Properties predicted by machine learning for materials that may not exist (not calculations).

La8CoSe4S3 (R-3m) by ML-r2SCAN+rVV10 -> theoretical density 6.07 g cm⁻³
BaCuBiAs (P4/nmm, No. 129) by ML-r2SCAN+rVV10 -> theoretical density 7.44 g cm⁻³